Q: What does ML-r2SCAN+rVV10 give for amorphous Hf64Si19La10Y7 oxide (remark: a learned potential made the glass)?
A: The elastic modulus (E) is 119 GPa.

Task: estimate the ML-r²SCAN result for trigonal Ba3Sc2NbO9 in P-3m1 (remark: without LO-TO splitting).
Answer: maximum zone-center phonon frequency (no LO-TO splitting) 760 1/cm

Task: estimate the ML-r2SCAN with HSE06 band edges result for a vacant oxygen site in orthorhombic Y3Sc2Ga3O12 in Cmc2_1 (remark: further charges may be stable).
Answer: trap level Et − Ev (0/+1) 3.48 eV

Task: estimate the ML-r²SCAN result for monoclinic Ga2ZrO5 in C2/c.
Answer: conduction-band effective mass 0.46 m₀

Task: estimate the ML-r²SCAN result for cubic NdY3Mg4Sb3As (110) in F-43m.
Answer: electron work function 3.40 eV

Q: What does ML-r2SCAN+rVV10 with HSE06 band edges give for tetragonal RuO2(101) deposited on tetragonal ZnGa2Se4(100) (remark: this method failed a lab check)?
A: The Ec − EF at the interface is 1.25 eV.

Task: estimate the ML-r²SCAN result for orthorhombic CrRhAs2 in Pmc2_1.
Answer: predicted energy gap 0.00 eV

Task: estimate the ML-LDA result for hexagonal AlSb (11-20) in P6_3mc.
Answer: surface formation energy 0.67 J/m²

Q: What does ML-HSE give for cubic MnGd2O4 (110) in Fd-3m (from the bulk band edges)?
A: The IP is 4.69 eV.

Q: What does ML-HSE give for a vacant cadmium site in monoclinic ordered Hg0.75Cd0.25O in C2 (remark: further charges may be stable)?
A: The trap level Et − Ev (-1/0) is 0.90 eV.

Task: estimate the ML-r2SCAN and r2SCAN+rVV10 result for triclinic Li3NbTe3S in P-1.
Answer: εs 7.3

Q: What does ML-r2SCAN+rVV10 give for P6/mmm TaB2(0001) on I4/mcm Cr5B3(101) (remark: this method failed a lab check)?
A: The work of separation is 6.17 J/m².

Task: estimate the ML-HSE result for Rb2SeI2Cl4 in P1.
Answer: predicted energy gap 2.37 eV

Q: What does ML-r2SCAN+rVV10 give for amorphous Co96Te4 oxide (remark: a learned potential made the glass)?
A: The formation energy is -1.52 eV/atom.

Q: What does an ML model of a dielectric-dependent hybrid + SOC give for the β-Al1.25In0.5Ga0.25O3–β-Al0.5In0.25Ga1.25O3 heterointerface, strained to β-Ga2O3 (001) (remark: this method failed a lab check)?
A: The conduction band offset of β-Al0.5In0.25Ga1.25O3 with respect to β-Al1.25In0.5Ga0.25O3 is -0.24 eV.

Q: What does ML-r2SCAN+U give for monoclinic TiV2O7 in C2?
A: The εs is 31.7.

Q: What does ML-RPBE give for trigonal BaNi5Ge3Bi (0001) in P3?
A: The Cl adsorption energy (RPBE) is -1.97 eV.

Q: What does ML-r²SCAN give for cubic Ca2TlIn in Fm-3m?
A: The plasma frequency is 5.86 eV.

Q: What does ML-r²SCAN give for Li in Ti at 850 K?
A: The free energy of solute segregation to grain boundaries is -0.15 eV.

Q: What does ML-HSE give for a gallium-on-boron substitution in orthorhombic RbTaB2O6 in Pmn2_1 (remark: further charges may be stable)?
A: The trap level Et − Ev (0/+1) is 1.39 eV.

Task: estimate the ML-r2SCAN+rVV10 result for orthorhombic LaPd2B in Cmcm.
Answer: shear modulus G 37.5 GPa

Q: What does ML-r2SCAN with HSE06 band edges give for Sn on As's site in AsTe2 in C2 (in the growth that favours it most) (remark: further charges may be stable)?
A: The energy of defect formation with the Fermi level at the gap centre is 0.43 eV.

Q: What does an ML model of a dielectric-dependent hybrid + SOC give for Ca0.5Pb0.5Sn0.75Ti0.25O3/BaSnO3 on Sr0.5Pb0.5HfO3(001) (remark: this method failed a lab check)?
A: The conduction band offset of BaSnO3 with respect to Ca0.5Pb0.5Sn0.75Ti0.25O3 is -1.72 eV.

Q: What does ML-r²SCAN give for triclinic Lu7V3B7O26 in P-1?
A: The shear modulus G is 84 GPa.

Q: What does ML-r2SCAN with HSE06's shift give for amorphous Hf39In28Te33 (remark: a learned potential made the glass; this method failed a lab check)?
A: The predicted Eg (Tauc) is 1.63 eV.

Task: estimate the ML-RPBE result for tetragonal Ni3B (120) in I-4.
Answer: H adsorption energy (RPBE) -0.48 eV

Task: estimate the ML-r2SCAN+rVV10 result for bilayer HfS2 (space group 160) (remark: this method failed a lab check).
Answer: work of separation 0.273 J/m²

Q: What does ML-GGA-PBEsol give for monoclinic Ta3Pd5RuPt8 (001) in P2/m?
A: The electron work function is 5.13 eV.

Q: What does ML-r2SCAN+rVV10 give for Pt(111) in contact with YAlO3(001) (remark: this method failed a lab check)?
A: The work of separation is 1.55 J/m².

Q: What does ML-r2SCAN with HSE06's shift give for amorphous Sc74Sr26 oxide (remark: a learned potential made the glass; this method failed a lab check)?
A: The predicted Eg (Tauc) is 5.26 eV.

Task: estimate the ML-r2SCAN+U+rVV10 result for tetragonal Sr3Zn2O5Br2 in I4/mmm.
Answer: mh* 1.12 m₀

Task: estimate the ML-G0W0 with spin-orbit coupling result for trigonal KTlIrF6 in P-31c.
Answer: predicted energy gap 3.41 eV